Learned estimates of DFT results for materials that may not exist (not calculations).

Ga5Ag6Ge5F6 (Pmm2)
functional: ML-r²SCAN+rVV10
elastic shear modulus: 22.6 GPa

amorphous Sn58In25Si10Al7 oxide
functional: ML-r²SCAN+rVV10
remark: a learned potential made the glass
tensile modulus: 118 GPa

bismuth indate (No. 62)
functional: ML-r2SCAN
orientation-averaged linear expansion coefficient α(300 K): 8.5 ×10⁻⁶ K⁻¹

GaAs/In0.4375Al0.1875Ga0.375As heterostructure, coherently strained to (001)-oriented InP
functional: ML-HSE06 + spin-orbit coupling
remark: this method failed a lab check
valence band offset ΔEv (positive if lower in the second layer): 0.26 eV